# ML estimates for real and hypothetical materials (not calculations)

ML-r²SCAN run on Mo3 S6 Se2 Ta1 (R3m) finished: enthalpy of formation = -0.98 eV atom⁻¹
ML-r²SCAN+rVV10 run on F4 O20 Sb1 Sr8 Ta3 Zn4 (P-1), (101) slab finished: surface energy per unit area = 1.23 J/m2
ML-PBEsol run on Ge1 O6 Pb1 Te1 (P312), (0001) slab finished: surface energy per unit area = 0.49 J/m2
ML-r²SCAN run on S1 Sc2 (P3m1), (0001) slab finished: surface energy per unit area = 1.21 J/m2
ML-r²SCAN+rVV10 run on a-Hf–Zr–Al–O (15.9 at.% Hf, 11.1 at.% Zr, 7.6 at.% Al and 65.4 at.% O) (remark: a learned potential made the glass) finished: mass density = 7.07 g/cm3
ML-r²SCAN+rVV10 with HSE06 band edges run on F-43m CdTe(111)A on P4/nmm LaOF(100), fit 3 finished: ΔE_v (film relative to the substrate) = 2.41 eV
ML-r²SCAN run on interface between HfMo and HfO2 (remark: a learned potential made the glass; this method failed a lab check) finished: effective gate work function φ_m,eff = 3.58 eV
ML-r²SCAN run on Hf1 Mo1 Zn1 (C2) finished: K_0 = 158 GPa